Calculated results with some random noise added

approximate HSE06 predicts that C on the O sublattice directly beside C occupying one O site in monoclinic HfO2 (remark: C_O–C_O(+8) may not be converged; C_O–C_O(+6) may not be converged; the host may rearrange around C_O–C_O(+8); a level of C_O–C_O may be missing) has a E(+8/+6) − E_VBM of 0.02 eV.
approximate HSE06 predicts that N on the O site next to a Sc atom occupying a Zr site in monoclinic ZrO2 (remark: N_O–Sc_Zr(+4) may not be converged) has a complex binding energy for total charge +4 of 1.4 eV.
approximate HSE06 gives substitutional Hf on the Al site next to Hf substituting for Al in θ-Al2O3 (remark: the host may rearrange around Hf_Al–Hf_Al(-2)) a binding energy (attraction positive) for Hf_Al(-1) + Hf_Al(-1) → Hf_Al–Hf_Al(-2) of 0.65 eV.
approximate HSE06 gives the H_i-N_i complex in silicon a binding energy (positive if they attract) (between neutral defects) of 3.13 eV.
approximate HSE06 gives C on O's site next to W on Hf's site in Hf0.5Zr0.5O2 in hafnia's polar orthorhombic form, with Hf and Zr in alternate (001) planes (remark: some electrons of C_O–W_Hf(-4) may be the host's own) a binding energy (positive if they attract) (C_O(-2) + W_Hf(-2) → C_O–W_Hf(-4)) of 0.1 eV.
approximate r2SCAN predicts that Cl interstitial [+1] in 3C-SiC has an energy barrier for diffusion (excluding formation) (in all three dimensions) of 1.24 eV.